Machine-learning estimates, not calculations

crystal & method & remark & work of separation [J/m²] \\
\hline
rhombohedral NiS(10-11) grown on cubic Nb(100) & ML-r2SCAN+rVV10 & - & 4.55 \\
CuPd(110)/rock salt-structured SrO(001) stack & ML-r2SCAN+rVV10 & this method failed a lab check: a work of adhesion's change between two substrates & 1.12 \\
hexagonal Cd(0001) grown on hexagonal Sc$_{2}$O$_{2}$S(0001) & ML-r2SCAN+rVV10 & this method failed a lab check: work of separation & 0.44 \\
cubic TiN(100) grown on tetragonal FePd(001) & ML-r2SCAN+rVV10 & - & 3.76 \\
orthorhombic YSi(010) grown on hexagonal WC(10-10) & ML-r2SCAN+rVV10 & - & 2.95 \\
orthorhombic CaMnO$_{3}$(010) grown on monoclinic YTaO$_{4}$(001) & ML-r2SCAN+rVV10 & - & 2.15 \\
hexagonal Ti$_{3}$AlC$_{2}$(0001) grown on cubic Co$_{2}$MnGe(111) & ML-r2SCAN+rVV10 & - & 5.01 \\
cubic Rh$_{2}$P(111) grown on hexagonal Pt$_{2}$B(0001) & ML-r2SCAN+rVV10 & - & 3.07 \\